Estimates for ideal, clean interfaces

D0a Cu3Al(001)/orthorhombic AlGaN2(110) [wurtzite (10-10)] was studied in ML-estimated r2SCAN+rVV10 (remark: this method failed a lab check: work of separation), where its work of separation per unit area equals 2.2 J/m².

I4/mmm Pt2Si(100) on Im-3m Fe(100) was studied in ML-estimated r2SCAN+rVV10, where its work of separation per unit area equals 3.6 J/m².